Surrogate-model predictions

[surrogate HSE] α-Al2O3 (space group R-3c), P on Al's site next to Ti on Al's site (remark: shallow levels aren't counted): (-2/-3) defect level above the top of the valence band = 6.78 eV
[ML-HSE] wurtzite AlN (space group P6_3mc), C_N–I_N (remark: shallow levels aren't counted): (+3/+2) defect level above the top of the valence band = 0.05 eV